Surrogate-model predictions

Fm-3m nickel(100)/P4/nmm calcium hydride bromide (001)
functional: ML-predicted r²SCAN+rVV10
remark: this method failed a lab check: work of separation
W_sep: 0.4 J/m²

F-43m CuI(111)B on R-3m Bi2Se3(0001)
functional: ML-predicted r²SCAN+rVV10
W_sep: 0.2 J/m²

R-3 ScCl3(0001) on P63mc GaN(0001)A
functional: ML-predicted r²SCAN+rVV10
W_sep: 1 J/m²

P-31m ditantalum nitride (0001)/P63mc cadmium bromide (0001) [4H polytype]
functional: ML-predicted r²SCAN+rVV10
remark: this method failed a lab check: work of separation
W_sep: 0.9 J/m²

I4/mcm Mo2B(101) on P42/mnm TaO2(110)
functional: ML-predicted r²SCAN+rVV10
W_sep: 2.5 J/m²

lanthanum(111) in contact with calcium tungstate (112)
functional: ML-predicted r²SCAN+rVV10
remark: this method failed a lab check: a work of adhesion's change between two substrates
W_sep: 1.2 J/m²

magnesium(0001) in contact with calcium tungstate (112)
functional: ML-predicted r²SCAN+rVV10
remark: this method failed a lab check: a work of adhesion's change between two substrates
W_sep: 0.6 J/m²

F-43m NiMnSb(110)/I-42d copper indium diselenide (101)
functional: ML-predicted r²SCAN+rVV10
remark: this method failed a lab check: work of separation
W_sep: 1.3 J/m²

Cmce cobalt digermanide (201)/Pm-3m LaMg(110)
functional: ML-predicted r²SCAN+rVV10
W_sep: 2.6 J/m²

P-4m2 Si3Ge(112) [diamond structure (110)]/P21/m Bi2In4S9(001)
functional: ML-predicted r²SCAN+rVV10
W_sep: 1.7 J/m²

rhodium(001) in contact with dinickel boride (112)
functional: ML-predicted r²SCAN+rVV10
remark: this method has passed no lab check, and failed one on pairs that react
W_sep: 4.6 J/m²

K(110) on W-ended WC(0001) (tungsten carbide structure)
functional: ML-predicted r²SCAN+rVV10
remark: this method has passed no lab check, and failed one on pairs that react
W_sep: 1 J/m²

P63/mmc Ti(0001) on P4/mmm CuAu(001)
functional: ML-predicted r²SCAN+rVV10
W_sep: 4 J/m²

Pnma barium cerate (010)/F-43m gallium antimonide (110)
functional: ML-predicted r²SCAN+rVV10
W_sep: 0.6 J/m²

P42/nmc HfO2(001) on Immm CsS(011)
functional: ML-predicted r²SCAN+rVV10
W_sep: 0.4 J/m²

Im-3m Fe(111) on P-3m1 HfTe2(0001)
functional: ML-predicted r²SCAN+rVV10
W_sep: 1.8 J/m²

Fdd2 palladium tetrafluoride (100)/Fm-3m rubidium fluoride (100)
functional: ML-predicted r²SCAN+rVV10
W_sep: 0.6 J/m²

Fd-3m ScNi2(100)/Pnma titanium monosilicide (110)
functional: ML-predicted r²SCAN+rVV10
W_sep: 3.4 J/m²

I-42d copper aluminum disulfide (110)/Fd-3m magnesium scandium sulfide (110)
functional: ML-predicted r²SCAN+rVV10
W_sep: 0.7 J/m²

I-4 trinickel phosphide (100)/Pnma nickel monosilicide (111)
functional: ML-predicted r²SCAN+rVV10
W_sep: 3.7 J/m²

Fd-3m ZrW2(110)/P63/mmc niobium diselenide (0001)
functional: ML-predicted r²SCAN+rVV10
W_sep: 2.6 J/m²

I4/mmm SrGa4(101)/Fm-3m gadolinium antimonide (100)
functional: ML-predicted r²SCAN+rVV10
W_sep: 1.3 J/m²

R-3m PdCoO2(01-12)/I4/mcm Pt3Ge(211)
functional: ML-predicted r²SCAN+rVV10
W_sep: 1.9 J/m²

Pd(001) on Sr-ended SrMoO3(001) (cubic perovskite structure)
functional: ML-predicted r²SCAN+rVV10
remark: this method has passed no lab check, and failed one on pairs that react
W_sep: 1.7 J/m²